# ML estimates for real and hypothetical materials (not calculations)

compound; method; remark; valence-band offset (BaTiO3 minus Sr0.5Pb0.5TiO3) [eV]
BaTiO3/Sr0.5Pb0.5TiO3 heterojunction (substrate: CaZr0.5Ge0.5O3(001)); an ML model of a dielectric-dependent hybrid + SOC; this method failed a lab check; -0.94